Machine-learning estimates, not calculations

SrNbO3(100)/Pd(100) junction / ML-r²SCAN+rVV10 / work of separation: 3.22 J m⁻²
perovskite CaSnO3(010)/BiOCl(001) junction / ML-r²SCAN+rVV10 / work of separation: 0.62 J m⁻²
Hf-terminated orthorhombic perovskite-structured SrHfO3(010) with a CuPd(110) overlayer / ML-r²SCAN+rVV10 (remark: this method failed a lab check: a work of adhesion's change between two substrates) / work of separation: 1.39 J m⁻²
rock salt-structured SrO(110) with a Sc(0001) overlayer / ML-r²SCAN+rVV10 (remark: this method failed a lab check: a work of adhesion's change between two substrates) / work of separation: 2.2 J m⁻²
Cu(100)/Bi4Ge3O12(110) junction / ML-r²SCAN+rVV10 (remark: this method failed a lab check: work of separation) / work of separation: 1.39 J m⁻²
LaRh(010)/YCu5(10-10) junction / ML-r²SCAN+rVV10 / work of separation: 1.97 J m⁻²
P-62m TaN(11-20) on Im-3m Mo(110) / ML-r²SCAN+rVV10 / work of separation: 3.89 J m⁻²
NbAs(103)/VRh3(110) junction / ML-r²SCAN+rVV10 / work of separation: 3.46 J m⁻²
P4/mmm FePt(001) on P-43m Cu3VS4(100) / ML-r²SCAN+rVV10 (remark: this method failed a lab check: work of separation) / work of separation: 2.55 J m⁻²
Hf5Ge3(10-10)/V2GaC(0001) junction / ML-r²SCAN+rVV10 / work of separation: 4.64 J m⁻²
SrNbO3(100)/Mg(0001) junction / ML-r²SCAN+rVV10 / work of separation: 1.09 J m⁻²
rhombohedral BaTiO3(11-20)/trigonal GeO2(10-10) junction / ML-r²SCAN+rVV10 / work of separation: 2.3 J m⁻²
ZrSi2(021)/Ti2N(110) junction / ML-r²SCAN+rVV10 / work of separation: 3.72 J m⁻²
SrGa4(103)/VNi3(101) junction / ML-r²SCAN+rVV10 / work of separation: 3.32 J m⁻²
Cu3Ge(001)/PbS(100) junction / ML-r²SCAN+rVV10 (remark: this method failed a lab check: work of separation) / work of separation: 1.2 J m⁻²
Fm-3m Ag(100) on Pm-3m Sc3InN(100) / ML-r²SCAN+rVV10 / work of separation: 2.13 J m⁻²
BaSnO3(100)/RbCaF3(100) junction / ML-r²SCAN+rVV10 / work of separation: 1.05 J m⁻²
Sc(0001) on RuSi(110) (caesium chloride structure) / ML-r²SCAN+rVV10 (remark: this method has passed no lab check, and failed one on pairs that react) / work of separation: 3.64 J m⁻²
Ni2Si(001)/SnNb2O6(100) junction / ML-r²SCAN+rVV10 (remark: this method failed a lab check: work of separation) / work of separation: 1.22 J m⁻²
LaH2(110)/Zr3AlN(001) junction / ML-r²SCAN+rVV10 / work of separation: 1.4 J m⁻²
Nb2Se(100)/Pt(110) junction / ML-r²SCAN+rVV10 / work of separation: 3.32 J m⁻²
anti-CdI2-structured Ta2C(01−12) with a Pb(111) overlayer / ML-r²SCAN+rVV10 (remark: this method has passed no lab check, and failed one on pairs that react) / work of separation: 2.3 J m⁻²
I4/mmm Gd2BiO2(101) on R3m NiS(02-21) / ML-r²SCAN+rVV10 / work of separation: 1.8 J m⁻²
Fe3Al(100)/Sr3As4(110) junction / ML-r²SCAN+rVV10 (remark: this method failed a lab check: work of separation) / work of separation: 2.26 J m⁻²
Pm-3m ZrRh3(100) on I4/mmm RbAgO(110) / ML-r²SCAN+rVV10 (remark: this method failed a lab check: work of separation) / work of separation: 1.49 J m⁻²
Cr5B3(001)/K(111) junction / ML-r²SCAN+rVV10 / work of separation: 1.49 J m⁻²